Q: What does ML-hybrid DFT (HSE06) give for Hf14Al4NiH28Cl2O (P21/m)?
A: The predicted band gap with spin-orbit coupling is 0.1 eV.